Estimates, from a fitted model

// PrMnS3 (space group Pnma): ML-estimated bulk modulus is 61 GPa